Values estimated by a neural network (not first-principles results).

LiZnCl3 in C2/c
functional: ML-r²SCAN+rVV10
hole mass: 3.06 m_e

PtNiSiP2Se in Pca2_1, no. 29
functional: ML-r²SCAN+rVV10
hole mass: 0.39 m_e

CsSbB2O6 in Pna2_1, no. 33
functional: ML-DFT-r2SCAN
hole mass: 9.5 m_e

Bi4Ba4Te3I3O3F5 in P1, no. 1
functional: ML-r²SCAN+rVV10
hole mass: 0.70 m_e

CdCsRbF4 in I4mm, no. 107
functional: ML-DFT-r2SCAN
hole mass: 1.88 m_e

C5H12ClNO in P21/c
functional: ML-r²SCAN+rVV10
hole mass: 9.7 m_e

C18H13BrO2S in P2_1, no. 4
functional: ML-r²SCAN+rVV10
hole mass: 8.6 m_e

As6H3S18N2O6F9 in C2/c, no. 15
functional: ML-r²SCAN+rVV10
hole mass: 7.5 m_e

Rh2SeSBr2 in Cm
functional: ML-r²SCAN+rVV10
hole mass: 1.55 m_e

AgInLi2H6 in P4_2/mcm, no. 132
functional: ML-r²SCAN+rVV10, averaged at 300 K
mean hole mass: 0.55 mₑ

K3PbHF8 in C2/c, no. 15
functional: ML-DFT-r2SCAN
hole mass: 20.5 m_e

In2Ca3As4 in P3m1, no. 156
functional: ML-r²SCAN+rVV10
hole mass: 0.33 m_e

BeMg2TeSe2 in P3m1, no. 156
functional: ML-r²SCAN+rVV10
hole mass: 0.75 m_e

MoBeO4 in C2/m, no. 12
functional: ML-DFT-r2SCAN
hole mass: 5.4 m_e

GaTi2CsS3O3 in P-1, no. 2
functional: ML-r²SCAN+rVV10
hole mass: 1.67 m_e

BeLi3Na3O4 in P6_3mc, no. 186
functional: ML-DFT-r2SCAN
hole mass: 5.0 m_e

MgCdFe4O8 in P21
functional: ML-r²SCAN+U
hole mass: 4.5 m_e

GaCu2YBa2O7 in Ima2, no. 46
functional: ML-DFT-r2SCAN
hole mass: 0.64 m_e

Na2Ge3As2P4 in C2/m
functional: ML-DFT-r2SCAN
hole mass: 0.60 m_e

NbBrCl3 in C2/m, no. 12
functional: ML-r²SCAN+rVV10
hole mass: 14.7 m_e

Y2O2S in Fddd, no. 70
functional: ML-DFT-r2SCAN
hole mass: 1.29 m_e

Mg4PCl5 in Immm
functional: ML-r²SCAN+rVV10
hole mass: 0.99 m_e

Cd3SSe2 in Fdd2, no. 43
functional: ML-HSE06 with spin-orbit coupling where it matters, averaged at 300 K, over all directions
mean hole mass in HSE06: 0.85 mₑ

SrNi2V2O8 in R-3, no. 148
functional: ML-r²SCAN+U
hole mass: 4.2 m_e

C18H10Cl2N2 in P21/c
functional: ML-r²SCAN+rVV10
hole mass: 4.6 m_e

Tl3Rb4K3Cs2Cl12 in Cm, no. 8
functional: ML-r²SCAN+rVV10
hole mass: 4.2 m_e

CaLuAsO4 in Fd-3m
functional: ML-DFT-r2SCAN
hole mass: 1.58 m_e

FrCs2Cl3 in Pm-3m
functional: ML-r²SCAN+rVV10
hole mass: 2.35 m_e

BaCsBr3 in R3c, no. 161
functional: ML-r²SCAN+rVV10
hole mass: 6.2 m_e

CoOF2 in C2
functional: ML-r²SCAN+U
hole mass: 15.0 m_e

Nb2Pb2F11 in P3_2, no. 145
functional: ML-r²SCAN+U
hole mass: 17.4 m_e

K3ZnIn2S7C7N7 in I-42m, no. 121
functional: ML-DFT-r2SCAN
hole mass: 7.5 m_e